Surrogate-model predictions

According to surrogate r2SCAN+rVV10, NiAl(110) on N-ended MoN(11−20) (δ-MoN structure) (remark: this method has passed no lab check, and failed one on pairs that react) has a work of separation of 1.63 J/m². At the surrogate r2SCAN+rVV10 level, a P42/mmc PtS(100)/F-43m BN(110) stack shows a work of separation of 1.19 J/m². According to surrogate r2SCAN+rVV10, a P21/c NdPO4(010)/R-3m YOF(0001) stack has a work of separation of 0.63 J/m². According to surrogate r2SCAN+rVV10, a R-3m Ca2Pt3O8(0001)/R-3m B6P(0001) stack has a work of separation of 4.54 J/m². According to surrogate r2SCAN+rVV10, a P6/mmm Li3N(10-10)/Fd-3m C(110) stack has a work of separation of 0.98 J/m². At the surrogate r2SCAN+rVV10 level, P63/mmc NbSe2(0001) on R3m CsGeI3(11-20) (remark: this method failed a lab check: work of separation) shows a work of separation of 0.18 J/m². At the surrogate r2SCAN+rVV10 level, a Fd-3m SrPd2(100)/P4/mmm MnPt(001) stack shows a work of separation of 3.13 J/m². According to surrogate r2SCAN+rVV10, an Im-3m W(110)/Fd-3m LuIr2(111) stack has a work of separation of 5.42 J/m². At the surrogate r2SCAN+rVV10 level, Cmcm SrSn(010) on Pm-3m ThRh3(111) shows a work of separation of 1.79 J/m². According to surrogate r2SCAN+rVV10, an I4/mmm Pt2Si(101)/R-3m NaRhO2(0001) stack (remark: this method failed a lab check: work of separation) has a work of separation of 1.11 J/m². According to surrogate r2SCAN+rVV10, a Fm-3m Ir(110)/I4/mcm Mo5Si3(100) stack has a work of separation of 5.47 J/m². At the surrogate r2SCAN+rVV10 level, a P42/mnm CoGa3(001)/Fm-3m Ag(111) stack shows a work of separation of 2.09 J/m². At the surrogate r2SCAN+rVV10 level, a P4/nmm NaMgAs(001)/I-42m Ag2BaGeS4(001) stack shows a work of separation of 0.46 J/m². According to surrogate r2SCAN+rVV10, Pnma TcP3(100) on I-42d CuGaS2(103) has a work of separation of 1.17 J/m². At the surrogate r2SCAN+rVV10 level, a Pm-3m TbMg(100)/Pnma Sr2Ge(100) stack (remark: this method failed a lab check: work of separation) shows a work of separation of 1.19 J/m². At the surrogate r2SCAN+rVV10 level, a Pnma CaTiO3(010)/Pnma LaCrO3(001) stack shows a work of separation of 1.43 J/m². At the surrogate r2SCAN+rVV10 level, the Ca-terminated orthorhombic perovskite-structured CaTiO3(010)/TiAl(101) interface (remark: this method failed a lab check: a work of adhesion's change between two substrates) shows a work of separation of 1.11 J/m². At the surrogate r2SCAN+rVV10 level, the C40-structured VSi2(0001)/Ni(111) interface (remark: this method has passed no lab check, and failed one on pairs that react) shows a work of separation of 4.71 J/m². At the surrogate r2SCAN+rVV10 level, Im-3m Ta(110) on Pm-3m HoMg(110) shows a work of separation of 3.02 J/m². At the surrogate r2SCAN+rVV10 level, Pm-3m ScAl3(111) on I-4 Ti3Ge(101) shows a work of separation of 2.87 J/m². According to surrogate r2SCAN+rVV10, a P-3m1 Sm2O2S(0001)/C2/c ZnSiO3(100) stack has a work of separation of 1.22 J/m². At the surrogate r2SCAN+rVV10 level, a Fm-3m RbCl(110)/P3121 BiPO4(10-10) stack shows a work of separation of 0.62 J/m². At the surrogate r2SCAN+rVV10 level, a C2/m TiO(20-1)/Fm-3m NdSe(100) stack shows a work of separation of 1.59 J/m². According to surrogate r2SCAN+rVV10, a Pbcn V2C(110)/P42/nmc ZrO2(001) stack (remark: this method failed a lab check: work of separation) has a work of separation of 2.72 J/m².